Mg4Si2Te4W3 (I4mm, no. 107) | ML-r2SCAN | average linear thermal expansivity at room temperature: 10.6 10⁻⁶/K
MgBeGe (Pnma, no. 62) | ML-r2SCAN | average linear thermal expansivity at room temperature: 15.4 10⁻⁶/K